Estimated by a model fitted to DFT

Crystal  Theory  Work of separation [J/m²]
F-43m ZnS(110) on Cmcm CaPtO3(110)  surrogate r2SCAN+rVV10  1.7